Learned estimates of DFT results for possibly hypothetical materials (not calculations):

ML-r²SCAN on a learned potential's paths run on Ti3Ge (P63/mmc), Ti migration by the interstitial mechanism, path: the easiest finished: diffusion barrier = 0.33 eV
ML-r²SCAN+rVV10 on a learned potential's paths run on Y5AsS4 (Immm), interstitial S diffusion, path: the easiest finished: diffusion barrier = 0.82 eV
ML-r²SCAN on a learned potential's paths run on Sr2Zr7O16 (R-3), Va_O migration, ion charge: -2, path: the easiest finished: diffusion barrier = 0.93 eV
ML-r²SCAN on a learned potential's paths run on Ca3Ga2TePd5 (Pmmm), interstitial Ga diffusion, path: the easiest finished: diffusion barrier = 0.47 eV
ML-r²SCAN on a learned potential's paths run on Mn7TaN8 (Fm-3m), Va_N migration, path: the easiest finished: diffusion barrier = 1.76 eV
ML-r²SCAN on a learned potential's paths run on Fe3PdC (Pm-3m), interstitial C diffusion, path: the easiest finished: diffusion barrier = 1.18 eV
ML-HSE06 on a learned potential's paths run on Zn2(TeO3)Cl2 (Pccn), Va_Cl migration, ion charge: -1, path: the easiest finished: diffusion barrier = 0.68 eV
ML-r²SCAN on a learned potential's paths run on MgIrCo2 (P21/c), Mg migration by the interstitial mechanism, path: the easiest finished: diffusion barrier = 0.39 eV
ML-r²SCAN on a learned potential's paths run on Sr5TaN5 (Pbcm), Sr migration by the vacancy mechanism, charge: 2, path: the easiest finished: diffusion barrier = 1.01 eV
ML-r²SCAN on a learned potential's paths run on Na3La2US6 (C2/m), La migration by the interstitial mechanism, charge: 3, path: the easiest finished: diffusion barrier = 1.52 eV
ML-r²SCAN+rVV10 on a learned potential's paths run on Zr2Co2SnTe (P-4m2), Co migration by the interstitial mechanism, charge: 2, path: the easiest finished: diffusion barrier = 1.23 eV
ML-r²SCAN+rVV10 on a learned potential's paths run on Sb6Te13 (R-3m), Sb migration by the interstitial mechanism, path: the easiest finished: diffusion barrier = 0.74 eV